Estimated by a model fitted to DFT

cubic diamond (C), vacancy–sodium complex (V_C–Na_i) by ML-predicted HSE06 => Eb (n-type limit, EF = Ec, positive if bound) 6.68 eV
GaP (gallium phosphide), indium–nitrogen complex (In_Ga–N_P) by ML-estimated HSE06 => Eb ((In_Ga-N_P)[0] from In_Ga[0] + N_P[0], positive if bound) 0.25 eV
α-Al2O3 (space group R-3c), iron–nitrogen complex (Fe_Al–N_i) by estimated HSE06 => Eb (neutral defects, positive if bound) 0.78 eV
tetragonal SnO, titanium hopping between interstitial positions, doubly positive by surrogate r2SCAN => migration barrier 1.04 eV
quartz (SiO2) (space group P3221), niobium–lithium complex (Nb_Si–Li_i) by ML-predicted HSE06 => Eb ((Nb_Si-Li_i)[2+] from Nb_Si[+] + Li_i[+], positive if bound) -0.93 eV
monoclinic ZrO2, calcium–nitrogen complex (Ca_Zr–N_i) by ML-estimated HSE06 => Eb (n-type limit, EF = Ec, positive if bound) -0.54 eV
rhombohedral LiTaO3, sulfur hopping between interstitial positions, net charge 0 by estimated HSE06 => migration barrier 0.89 eV
ZnO (zinc oxide), chlorine–titanium complex (Cl_O–Ti_Zn) by ML-predicted HSE06 => Eb (EF = Ev + Eg/2, positive if bound) -1.26 eV
zinc-blende GaAs (space group F-43m), Si on As's site next to interstitial Fe by ML-estimated HSE06 => Eb ((Si_As-Fe_i)[0] from Si_As[−] + Fe_i[+], positive if bound) 0.52 eV
rutile SnO2, chlorine–beryllium complex (Cl_O–Be_i) by ML-predicted HSE06 => Eb (neutral defects, positive if bound) -0.41 eV
4H-SiC, boron–nitrogen complex (B_Si–N_i) by ML-HSE06 => Eb (neutral defects, positive if bound) 2.94 eV
CdTe (space group F-43m), Ta migration by the vacancy mechanism, zinc-blende, on Cd's site, paired with a vacancy of Cd, charge -2 by estimated r2SCAN => migration barrier 1.45 eV
monoclinic HfO2 (space group P21/c), P on O's site next to Y on Hf's site by ML-estimated HSE06 (remark: shallow levels aren't counted) => charge-state transition level (+/0) referenced to the VBM 2.64 eV
A-La2O3, zirconium–copper complex (Zr_La–Cu_i) by surrogate HSE06 => Eb (neutral defects, positive if bound) 1.23 eV
cubic Y2O3 (space group Ia-3), vacancy–lithium complex (V_O–Li_i) by ML-estimated HSE06 => Eb ((V_O-Li_i)[−] from V_O[−] + Li_i[0], positive if bound) 0.86 eV
Si (space group Fd-3m), Ga migration by the interstitial mechanism, diamond-cubic, charge 0 by ML-predicted r2SCAN => migration barrier 1.16 eV
MgO (space group Fm-3m), Li on Mg's site next to N on O's site by estimated HSE06 (remark: shallow levels aren't counted) => charge-state transition level (4+/3+) referenced to the VBM 0.1 eV
CaF2 (space group Fm-3m), B on Ca's site next to S on F's site by surrogate HSE06 (remark: shallow levels aren't counted) => charge-state transition level (0/2−) referenced to the VBM 8.27 eV
beta-Ga2O3, manganese–nitrogen complex (Mn_Ga–N_O) by estimated HSE06 (remark: shallow levels aren't counted) => charge-state transition level (5+/3+) referenced to the VBM 0.55 eV
AlAs (aluminum arsenide), calcium–nitrogen complex (Ca_Al–N_As) by ML-HSE06 (remark: shallow levels aren't counted) => charge-state transition level (0/−) under the CBM 1.82 eV
Ge, antimony–chlorine complex (Sb_Ge–Cl_i) by ML-predicted HSE06 (remark: shallow levels aren't counted) => charge-state transition level (+/0) referenced to the VBM 0.41 eV
Ir, helium hopping between interstitial positions by ML-r2SCAN => migration barrier 0.26 eV
wurtzite AlN (space group P63mc), Mn on Al's site next to S on N's site by ML-predicted HSE06 (remark: shallow levels aren't counted) => charge-state transition level (+/0) referenced to the VBM 1.79 eV
wurtzite GaN (space group P63mc), Sn on Ga's site next to interstitial F by ML-predicted HSE06 => Eb (neutral defects, positive if bound) 3.14 eV
molybdenite (MoS2) (space group P63/mmc), manganese–lithium complex (Mn_Mo–Li_i) by ML-estimated HSE06 (remark: shallow levels aren't counted) => charge-state transition level (+/0) under the CBM 1.07 eV
GaSb (gallium antimonide), platinum hopping between interstitial positions, net charge 0 by ML-predicted r2SCAN => migration barrier 0.51 eV
orthorhombic Si2N2O, copper hopping between interstitial positions, singly negative by ML-r2SCAN => migration barrier 0.42 eV
ZnTe (zinc telluride), cadmium–silicon complex (Cd_Zn–Si_Zn) by ML-HSE06 => Eb (p-type limit, EF = Ev, positive if bound) 0.14 eV
rutile GeO2 (space group P42/mnm), titanium–potassium complex (Ti_Ge–K_i) by estimated HSE06 => Eb (EF = Ev + Eg/2, positive if bound) 0.13 eV
zinc-blende BN, cobalt hopping between interstitial positions, triply positive by ML-HSE06 => migration barrier 3.37 eV
hafnon (HfSiO4), barium–tungsten complex (Ba_Hf–W_Si) by surrogate HSE06 => Eb ((Ba_Hf-W_Si)[−] from Ba_Hf[2−] + W_Si[+], positive if bound) 0.95 eV
bixbyite In2O3 (space group Ia-3), interstitial Fe next to interstitial Ni by ML-HSE06 => Eb ((Fe_i-Ni_i)[3+] from Fe_i[+] + Ni_i[2+], positive if bound) -0.65 eV